Task: estimate the ML-r2SCAN result for ThMg7GaCo3 (I4/mmm).
Answer: imaginary dielectric function ε2 (interband only) at 0.5 eV 63